# Estimates from a network trained on simulations for materials that may not exist

melt-quenched amorphous Ge10In15Te53S22; ML-r2SCAN with HSE06's shift (remark: a learned potential made the glass; this method failed a lab check); predicted Tauc gap 0.74 eV